A fitted model's guesses.

[ML-DFT-r2SCAN] AlRhGe2 [P21/m]: shear elastic modulus = 56 GPa